Surrogate-model predictions

Q: What does ML-predicted HSE06 give for the nearest-neighbour configuration of S at a site normally held by Si and Li at an interstitial site in diamond cubic Si (Fd-3m)?
A: The binding energy (positive if they attract) (between neutral defects) is 0.78 eV.

Task: estimate the estimated HSE06 result for the first-neighbour pair formed by Re substituting for Ga and substitutional Be on the Ga site in zinc-blende GaAs (F-43m).
Answer: defect-pair binding energy for Be_Ga(-1) + Re_Ga(0) → Be_Ga–Re_Ga(-1) 0.03 eV

Q: What does ML-estimated HSE06 give for Li at a site normally held by Zr with a single Y atom replacing Zr as its nearest neighbour in monoclinic ZrO2 (P21/c)?
A: The binding energy (positive if they attract) (Li_Zr(0) + Y_Zr(-1) → Li_Zr–Y_Zr(-1)) is 0.59 eV.

Q: What does ML-predicted HSE06 give for interstitial Li next to interstitial N in monoclinic HfO2 (P21/c)?
A: The binding energy for all-neutral constituents is 3.49 eV.

Task: estimate the ML-estimated HSE06 result for Fe at a site normally held by Al as a nearest neighbour of Ca on the Al sublattice in zinc-blende AlAs.
Answer: complex binding energy with E_F at the conduction band's bottom -0.26 eV

Task: estimate the ML-HSE06 result for a Ca_Ti substitution paired with substitutional Mg on the Ti sublattice in tetragonal SrTiO3 (I4/mcm).
Answer: neutral complex dissociation energy 0.58 eV

Task: estimate the ML-HSE06 result for the Cu interstitial with O at an interstitial site as its nearest neighbour in zinc-blende ZnSe.
Answer: binding energy (positive if they attract) (Fermi level at the conduction band's bottom) 0.24 eV

Q: What does ML-estimated HSE06 give for the C_Al substitutional defect next to Fe on the Al sublattice in α-Al2O3?
A: The binding energy of the neutral pair is 1.79 eV.